Formula, Functional, Remark, Formation energy [eV atom⁻¹]
a-In0.25C0.54H0.21 (ρ = 1.795 g/cm³), ML-r2SCAN+rVV10, a learned potential made the glass, 0.24
amorphous Co66B29Ge5 oxide, ML-r2SCAN+rVV10, a learned potential made the glass, -1.91